Machine-learning estimates, not calculations

Compound  Functional  Remark  Work of separation [J m-2]
ScS(100)/ZrNi₃(101̄0) junction  ML-estimated r²SCAN+rVV10  -  2.28
Pnnm CrB4(101) on Ibam SiS2(010)  ML-estimated r²SCAN+rVV10  this method failed a lab check: work of separation  0.66
Ta₂C(101̄0)/Cs(110) junction  ML-estimated r²SCAN+rVV10  -  1.43
Pnma MgB4(101) on P212121 BeO2H2(001)  ML-estimated r²SCAN+rVV10  -  1.34
InGaAs₂(001) [zincblende (100)]/AuBr(001) junction  ML-estimated r²SCAN+rVV10  -  0.34
NbGa₃(112)/RuO₂(100) junction  ML-estimated r²SCAN+rVV10  -  2.44
RuB₂(001)/PdHg(110) junction  ML-estimated r²SCAN+rVV10  -  2.8
PdAs₂(100)/ZnTiO₃(0001) junction  ML-estimated r²SCAN+rVV10  this method failed a lab check: work of separation  0.68